Estimates, from a fitted model

# ML-estimated C44 [GPa]; ML-estimated enthalpy of formation [eV per atom]; ML-estimated Debye temperature Θ_D [K]; ML-estimated total thermal conductivity [W/mK]
Gd0.06Tb0.94 | 22.0 -0.07 170 6.5
Al0.9Mg0.0255In0.0045Zn0.07 | 36.4 -0.05 430 64
WO1.8Se0.2 (P6_3/mmc) | 63 -1.9 380 17
Sr2GeO4 (strontium orthogermanate) | 42.5 -2.9 400 2.6
Al0.475Fe0.475O | 84 -2.5 620 8
NiAlCu2 | 100 -0.29 380 110
PdC | 58 0.23 350 26
CsV3 | 7.6 0.19 180 6.6
Cs4Pt | 1.68 -0.08 61 1.1
Cu2.9492Al0.9088Be0.1306V0.0114 (Fm-3m) | 86 -0.14 350 71
NbRe2 | 98 -0.11 310 14
EuBr3 (europium(III) bromide) | 9.6 -2.0 150 1.1
Zr5Ge2.91P0.09Ru0.5 | 81 -0.9 340 8.0
Ge3Al2(SiSe4)3 | 15.5 -0.59 210 1.1
LuV3O9 | 27.6 -2.7 350 3.0
YNi2B2N | 81 -0.78 510 24
Na0.6Co0.9Ni0.1O2 | 28.9 -1.4 400 5.6
Zn2Sn (Fm-3m) | 26.8 -0.01 240 52
RbMn | 3.67 0.16 120 4.6
Rb3Zn2F7 | 21.8 -2.9 330 2.2
Sr2F3Cl | 31.6 -3.9 340 2.7
TaNi | 93 -0.26 290 25
Hf(SO4)2 | 53 -2.1 440 3.6
Te0.25Sb6.75Mo3 | 68 -0.09 280 4.6